Machine-learned estimates follow: all values approximate what the named method would give, and none is a calculation or measurement. Some random noise has been added.

The ML-estimated r²SCAN prediction for the impurity-modified work of separation of an overlayer of TiN (001) on Ta2C (01-12) with 7.4e14 atoms/cm² of Mg at the buried interface (remark: not checked against measurements) is 0.9 J/m^2.
Entry for Br on O's site next to Sn on Hf's site in monoclinic HfO2 (P21/c): ML-estimated HSE pairing energy (neutral pair from neutral constituents, energy released on pairing) = 1.29 eV.
What does ML-estimated HSE give for the pair binding energy (> 0 is attractive) for neutral defects of the Be-Sb pair (Be_Ge–Sb_Ge) in Ge? 1.7 eV.
For the binding energy (positive if they attract) (between neutral defects) of a defect pair of palladium in an interstitial position and scandium in an interstitial position in ferroelectric orthorhombic hafnia, ML-estimated HSE yields 1.6 eV.
Next is Zn on Zr's site next to interstitial Zn in ZrSiO4 (I41/amd), where ML-estimated HSE puts the pairing energy for neutral pair from neutral constituents (positive = bound) at about 6.61 eV.
